Surrogate-model predictions (not calculations):

InCr3 deposited on amorphous ZrO2 | ML-r²SCAN (remark: a learned potential made the glass; this method failed a lab check) | effective work function 4.06 eV
crystalline RhPb on amorphous Al2O3 | ML-r²SCAN (remark: a learned potential made the glass; this method failed a lab check) | effective work function 4.32 eV
FeIn deposited on amorphous ZrO2, with 4.5 interfacial O atoms per nm² | ML-r²SCAN (remark: a learned potential made the glass; this method failed a lab check) | effective work function 4.54 eV
AuNb deposited on amorphous Al2O3, with 2 interfacial O atoms per nm² | ML-r²SCAN (remark: a learned potential made the glass; this method failed a lab check) | effective work function 4.58 eV
Nb3Ta deposited on amorphous SiO2 | ML-r²SCAN (remark: a learned potential made the glass; this method failed a lab check) | effective work function 3.94 eV
Re3La deposited on amorphous SiO2 | ML-r²SCAN (remark: a learned potential made the glass; this method failed a lab check) | effective work function 3.20 eV
crystalline HfMoC2 on amorphous Al2O3 with 7 O/nm² between them | ML-r²SCAN (remark: a learned potential made the glass; this method failed a lab check) | effective work function 4.53 eV
Hf3Tl deposited on amorphous ZrO2 | ML-r²SCAN (remark: a learned potential made the glass; this method failed a lab check) | effective work function 3.71 eV